Estimates for ideal, clean interfaces

We ran ML-predicted r2SCAN+rVV10 on a film of PtSb(10-11) (P6_3/mmc) on PaIr3(100) (Pm-3m) and found that its interfacial work of separation is 3.1 J m-2.
We ran ML-predicted r2SCAN+rVV10 on a film of W(110) (Im-3m) on CdZnTe2(112) (P-4m2) [zincblende (110)] (remark: this method failed a lab check: work of separation) and found that its interfacial work of separation is 2 J m-2.
When a film of PrCd(100) (Pm-3m) on Ni3Se2(10-11) (R32) is calculated with ML-predicted r2SCAN+rVV10, the interfacial work of separation is 2.6 J m-2.
We ran ML-predicted r2SCAN+rVV10 on a film of NbB(010) (Cmcm) on LaVO4(010) (P2_1/c) (remark: this method failed a lab check: work of separation) and found that its interfacial work of separation is 2.2 J m-2.
When a film of ZrTe2(0001) (P-3m1) on CoAl(110) (Pm-3m) is calculated with ML-predicted r2SCAN+rVV10, the interfacial work of separation is 1 J m-2.
When a film of Cu3Sn(001) (Pmmn) on KYS2(10-14) (R-3m) is calculated with ML-predicted r2SCAN+rVV10 (remark: this method failed a lab check: work of separation), the interfacial work of separation is 0.6 J m-2.
When a film of Sn(110) (I4_1/amd) on LaSeF(10-10) (P6_3/mmc) is calculated with ML-predicted r2SCAN+rVV10 (remark: this method failed a lab check: work of separation), the interfacial work of separation is 0.5 J m-2.
When a film of NbTe2(20-1) (C2/m) on LaNbO4(22-1) (C2/c) is calculated with ML-predicted r2SCAN+rVV10 (remark: this method failed a lab check: work of separation), the interfacial work of separation is 0.5 J m-2.
We ran ML-predicted r2SCAN+rVV10 on P6/mmm LaZn5(10-10) on I4/mcm TiSb2(101) and found that its interfacial work of separation is 2.1 J m-2.
We ran ML-predicted r2SCAN+rVV10 on a film of Pd3Te2(110) (Cmcm) on LaH2(111) (Fm-3m) and found that its interfacial work of separation is 2.1 J m-2.
When Pt(001) on LiTaO3(11−20) (lithium niobate structure) is calculated with ML-predicted r2SCAN+rVV10 (remark: this method failed a lab check: a work of adhesion's change between two substrates), the interfacial work of separation is 1.2 J m-2.
When a film of ScPdSb(110) (F-43m) on MgF2(110) (P4_2/mnm) is calculated with ML-predicted r2SCAN+rVV10, the interfacial work of separation is 1.2 J m-2.
When Fm-3m ThSe(100) on Pm-3m ThRh3(111) is calculated with ML-predicted r2SCAN+rVV10, the interfacial work of separation is 2.8 J m-2.
When P213 RhSi(100) on I41/amd Sn(100) is calculated with ML-predicted r2SCAN+rVV10, the interfacial work of separation is 1.5 J m-2.
We ran ML-predicted r2SCAN+rVV10 on a film of Mg2NF(001) (I4_1/amd) on LaCuO2(01-12) (R-3m) and found that its interfacial work of separation is 1 J m-2.
We ran ML-predicted r2SCAN+rVV10 on Ba(110) on top of ZrO2-ended BaZrO3(001) (remark: this method failed a lab check: a work of adhesion's change between two substrates) and found that its interfacial work of separation is 1.2 J m-2.